Estimates for ideal, clean interfaces

Q: What does surrogate r2SCAN+rVV10 give for CdS(0001)A (P6_3mc)/SrZn2As2(0001) (P-3m1)?
A: The ideal work of separation is 0.74 J/m².

Task: estimate the surrogate r2SCAN+rVV10 result for RuSb2(110) (Pnnm)/SrCN2(01-12) (R-3m).
Answer: ideal work of separation 0.4 J/m²

Task: estimate the surrogate r2SCAN+rVV10 result for a film of Ir(001) on CrB-structured NbB(111) (remark: this method has passed no lab check, and failed one on pairs that react).
Answer: ideal work of separation 6.12 J/m²

Q: What does surrogate r2SCAN+rVV10 give for Pm-3n Nb3Au(100) on Pm-3m LuMg(100)?
A: The ideal work of separation is 3.45 J/m².